Estimates, from a fitted model

Columns: ML-estimated volume per atom V₀ [Å³]; ML-estimated thermal conductivity [W/(m K)]; ML-estimated bulk modulus B [gigapascals]
Zn5Te4I2O12 is 17.33 1.4 37
TmAgS₂ is 21.9 1.1 65
Zr₃Al₃BiO₁₂ is 11.25 2.4 180
NiNa₆S₄O₅ is 17.09 1.6 35
Li₄Ga₃Ge₃BrO₁₂ (P4̄3n) is 13.82 3.9 76
TmTe6P2O11N3H10 is 13.58 1.0 28
F₁₂BaC₆Se₃Cl₂ is 16.93 1.0 10
Sr₅Si₂SO₁₂ is 14.67 1.5 80
K₄Ta₃HgO is 28.3 3.1 33
Tb₂O₂(TiN₂) is 13.00 3.4 170
NaPH₂₁S₃N₇ is 10.55 1.7 12
CsNaAuF₅ is 18.13 0.8 21
BaTiC₃O₉ is 12.78 1.8 52
GdAgSO (P4/nmm) is 17.41 1.7 80
Eu₁₁Ge₄Si₆ is 26.8 1.4 48
HoPt is 21.2 31 120